Surrogate-model predictions

P-62m Pt2Ge(10-10) covered by Pm-3m TiIr3(100)
functional: estimated r2SCAN+rVV10
work of separation: 4.92 J/m²

P2_1/m ZrSe3(001) covered by Fm-3m CaS(100)
functional: estimated r2SCAN+rVV10
work of separation: 0.34 J/m²

Cmcm FeAl6(001) on Cmcm Fe3Al2Si4(010)
functional: estimated r2SCAN+rVV10
work of separation: 2.93 J/m²

P63/mmc AuSn(10-11) on I4/m Ta4N5(100)
functional: estimated r2SCAN+rVV10
work of separation: 2.02 J/m²

R-3 CaPdF6(01-12) covered by R-3m CdCN2(11-20)
functional: estimated r2SCAN+rVV10
work of separation: 0.85 J/m²

P-3m1 SiTe2(10-10) covered by Fm-3m Yb(111)
functional: estimated r2SCAN+rVV10
work of separation: 2.16 J/m²

Fm-3m PbS(100) covered by Fm-3m LaMg3(100)
functional: estimated r2SCAN+rVV10
remark: this method failed a lab check: work of separation
work of separation: 1.68 J/m²

Im-3m Li(110) on F-43m BeSe(111)A
functional: estimated r2SCAN+rVV10
remark: this method failed a lab check: work of separation
work of separation: 1.04 J/m²

Fd-3m LaNi2(110) covered by Fm-3m Ag(100)
functional: estimated r2SCAN+rVV10
work of separation: 2.32 J/m²

I4/mmm Sr2TiO4(001) covered by P6_3/mmc NiSb(10-11)
functional: estimated r2SCAN+rVV10
remark: this method failed a lab check: work of separation
work of separation: 1.15 J/m²

R-3m NaN3(11-20) covered by Cmcm YGe3(010)
functional: estimated r2SCAN+rVV10
remark: this method failed a lab check: work of separation
work of separation: 0.71 J/m²

Pmmn Cu3Al(100) covered by Fm-3m Ca(111)
functional: estimated r2SCAN+rVV10
work of separation: 2.13 J/m²

I-42m NiSi3P4(100) covered by Pm-3n Nb3Pt(100)
functional: estimated r2SCAN+rVV10
remark: this method failed a lab check: work of separation
work of separation: 3.97 J/m²

Pd(001) on ScPO4(100) (zircon type)
functional: estimated r2SCAN+rVV10
remark: this method failed a lab check: a work of adhesion's change between two substrates
work of separation: 0.82 J/m²

Pa-3 MgSe2(100) covered by Pm-3m KMgF3(100)
functional: estimated r2SCAN+rVV10
work of separation: 0.47 J/m²

R-3m Bi(0001) covered by I4/mmm Gd2BiO2(103)
functional: estimated r2SCAN+rVV10
work of separation: 0.55 J/m²